Note: every value here is a machine-learned estimate of the named method's result; none was calculated or measured. Some random noise has been added.

Question: For Au(111) in contact with RuO2(101) (rutile structure) across an interface containing an amount of Cl equivalent to 1/3 ML (remark: this method has passed no lab check, and failed one on pairs that react), what is the separation energy per unit area (after relaxation, impurity kept on the side that minimizes the energy) in ML-r2SCAN+rVV10? Answer: 1.1 J/m2.
We consider Ir(111) on V-ended VB2(0001) (aluminium diboride structure) with an amount of H equivalent to 1/3 ML trapped beneath the film (remark: not checked against measurements), for which the ML-r2SCAN interfacial work of separation is 4.3 J/m2.
The table lists the ML-HSE06 defect binding energy (pair and separate parts all uncharged, positive means bound) for one Ba atom in place of a host Ge atom as a nearest neighbour of a single Sb atom replacing Ge in SiGe as about 1.5 eV.
The short answer is that the ML-HSE06 pair stabilization energy (energy saved by combining two neutral defects into a neutral complex) for Ta at an interstitial site with a single H atom replacing Si as its nearest neighbour in SiGe, ordered as zinc blende (the real alloy is random) is 2.73 eV.
Next is the Re(0001)/Hf-ended orthorhombic perovskite-type SrHfO3(010) interface after the addition of an amount of O equivalent to 0.73 ML (remark: not checked against measurements), where ML-r2SCAN puts the work of separation after relaxation at 0.82 J/m².
The entry for Au(001) in contact with CrB-type VB(111) across an interface containing Zr impurities at 7.6e14 cm⁻² (remark: not checked against measurements) records the ML-r2SCAN relaxed separation work (lower of the values for leaving the impurity on the film or on the substrate) as about 3.3 J/m2.
ML-r2SCAN puts the interface segregation energy for the Mg/Si(001) interface with the S interstitial (remark: an idealized interface) at -3.7 eV.
The value we adopt for the ML-r2SCAN+rVV10 work of separation (relaxed separated slabs minus the joined interface, per unit area, with the impurity on its preferred side) of Sn(100) deposited over 5.3 atoms/nm² of B on C49-type TiSi2(010) (remark: this method has passed no lab check, and failed one on pairs that react) is 1.49 J/m².
For a system consisting of the defect in silicon made by adding interstitial C to the dopant-decorated vacancy Zn2V, the ML-HSE06 neutral-interstitial binding energy is about 4.53 eV.
We consider Pt(001) on PtCoO2(11-20) (delafossite structure) with a sheet density of 3.5e14 H atoms per cm² trapped beneath the film (remark: not checked against measurements), for which the ML-r2SCAN relaxed work of separation (cost per unit area of detaching the film, with the impurity on the more favourable face) is about 1.72 J/m2.
Turning to one Mn atom in place of a host Si atom and the B interstitial in adjacent positions in the SiGe (F-43m) lattice, the ML-HSE06 defect-pair binding energy (all species neutral, positive for attraction) amounts to 3.4 eV.
Estimated separation energy per unit area (after relaxation, impurity kept on the side that minimizes the energy) for Ag(001) deposited over 6.5 S atoms per square nanometre on rock salt-type VC(001) (remark: not checked against measurements) (ML-r2SCAN): 0.40 J/m².
The ML-HSE06 data give the pair stabilization energy (energy saved by combining two neutral defects into a neutral complex) for one W atom in place of a host Si atom with one Co atom in an interstitial position as its nearest neighbour in Si (Fd-3m) as 2.0 eV.
